compound  space group  theory  remark  result
zinc blende-structured BN(110)/Ni(001) interface  -  ML-r²SCAN+rVV10 with HSE06 band edges  -  n-type Schottky barrier 3.1 eV
triclinic CsSnCl3·2H2O  P-1, no. 2  ML-r²SCAN+U  without LO-TO splitting  top zone-centre optical mode 3468 cm⁻¹
LaTh2V3C6  I422  ML-DFT-PBEsol  -  bulk modulus 187 GPa
monoclinic RhTe  P21/c, no. 14  ML-r²SCAN+rVV10  -  predicted electronic band gap 0.0 eV